C$_{8}$H$_{8}$O$_{2}$S$_{2}$ in #2, point defect V$_{H}$, Δμ at the growth limit of lowest defect ΔH$_{f}$ | ML-r2SCAN with HSE06 band edges (remark: further charges may be stable) | formation energy with Fermi level at valence band top (charge +2) 0.68 eV
Sc3ZnAlS7 in Cmcm, no. 63, Eu on the Sc site, under the most favorable growth conditions for the defect | ML-r2SCAN with HSE06 band edges (remark: further charges may be stable) | formation energy with Fermi level at valence band top (charge +2) 0.97 eV
magnesium beryllium cadmium selenide MgBeCd$_{2}$Se$_{4}$ in #121, point defect V$_{Be}$, Δμ at the growth limit of lowest defect ΔH$_{f}$ | ML-r2SCAN+rVV10 with HSE06 band edges (remark: further charges may be stable) | formation energy with Fermi level at valence band top (charge +2) 1.18 eV
ordered GaSb$_{0.75}$As$_{0.25}$ in #215, point defect As$_{i}$, Δμ at the growth limit of lowest defect ΔH$_{f}$ | ML-r2SCAN+rVV10 with HSE06 band edges (remark: further charges may be stable) | formation energy with Fermi level at valence band top (charge +2) 3.31 eV